{"compound": "Ag2CaBa2Se4", "space_group": "#12", "system": "at T = 300 K", "method": "ML-r²SCAN+rVV10", "isotopically pure lattice thermal conductivity [W/(m K)]": 1.1}
{"compound": "Au4SnZnSr2", "space_group": "#215", "method": "ML-DFT-r2SCAN", "bulk modulus [GPa]": 61}
{"compound": "Au(001) deposited on BaWO4(001)", "method": "ML-r²SCAN+rVV10", "remark": "this method failed a lab check", "work of separation [J/m²]": 0.5}
{"compound": "AlNi2Ti2Sb(101) slab", "space_group": "#122", "system": "from the bulk band edges", "method": "ML-DFT-HSE06", "ionization energy [eV]": 4.5}
{"compound": "Pd6SnMg2Er3", "space_group": "#164", "method": "ML-DFT-r2SCAN", "plasma frequency [eV]": 4.4}
{"compound": "Ni9RhRu2", "space_group": "#123", "method": "ML-DFT-r2SCAN", "plasma frequency [eV]": 4.6}
{"compound": "amorphous Ge33Si10Se57", "method": "ML-DFT-HSE06", "remark": "a learned potential made the glass", "predicted gap without tail states [eV]": 2.2}
{"compound": "IrPt8", "space_group": "I4/mmm", "method": "ML-r²SCAN, quasi-harmonic to first order", "mean linear thermal expansion at 300 K by r2SCAN [10⁻⁶/K]": 9}
{"compound": "Hg0.625Cd0.375Te/Cd0.5625Mg0.4375Te heterojunction on CdTe(001)", "method": "ML-HSE06 + spin-orbit coupling", "remark": "this method failed a lab check", "electron barrier from the first layer into the second [eV]": 1.2}
{"compound": "Ga7TbO8F8", "space_group": "#12", "method": "ML-DFT-HSE06", "remark": "4f levels left out", "predicted band gap [eV]": 4.9}
{"compound": "BaSeO", "space_group": "#25", "system": "at T = 300 K", "method": "ML-DFT-r2SCAN", "isotopically pure lattice thermal conductivity [W/(m K)]": 1.9}
{"compound": "Ge(110) with a RhBi overlayer", "method": "ML-DFT-r2SCAN", "interface energy [J/m²]": 0.1}
{"compound": "Re2WTe4", "space_group": "#2", "method": "ML-r²SCAN+rVV10", "hole mass [m_e]": 0.8}
{"compound": "crystalline Ru on top of a-HfSiO4, interfacial oxygen 2 nm⁻²", "method": "ML-DFT-r2SCAN", "remark": "a learned potential made the glass", "unrelaxed work of separation [J/m²]": 0.9}
{"compound": "Ga9Au2Y3", "space_group": "#71", "method": "ML-DFT-r2SCAN", "formation energy [eV/atom]": -0.6}
{"compound": "Hf2PdO6(0001) slab", "space_group": "#163", "method": "ML-DFT-r2SCAN", "ionization energy [eV]": 7.7}
{"compound": "barium germanate (BaGeO3)", "space_group": "#62", "system": "O_i", "method": "ML-r²SCAN with HSE06 band edges", "remark": "further charges may be stable", "transition level above valence band (+1/0) [eV]": 1.2}
{"compound": "SnNiBi2O6(001) slab", "space_group": "#14", "method": "ML-r²SCAN+U", "ionization energy [eV]": 5.3}
{"compound": "CaZnSi2TcP8", "space_group": "#4", "system": "Au_Zn, in the growth environment that most promotes this defect", "method": "ML-r²SCAN with HSE06 band edges", "remark": "further charges may be stable", "formation energy with Fermi level in mid gap [eV]": 1.0}
{"compound": "Cu2Al2SeS3", "space_group": "C2", "method": "ML-r²SCAN+rVV10", "shear modulus [GPa]": 36}
{"compound": "BiZrHf2(013) slab", "space_group": "#11", "method": "ML-DFT-r2SCAN", "surface energy [J/m2]": 1.4}
{"compound": "PbMnRh2(110) slab", "space_group": "#225", "method": "ML-DFT-r2SCAN", "surface energy [J/m2]": 1.2}
{"compound": "InSnTaS6", "space_group": "P1", "method": "ML-r²SCAN and r²SCAN+rVV10", "electronic permittivity": 8}
{"compound": "SnMn2S6", "space_group": "#12", "system": "at T = 300 K", "method": "ML-r²SCAN+rVV10", "isotopically pure lattice thermal conductivity [W/(m K)]": 17}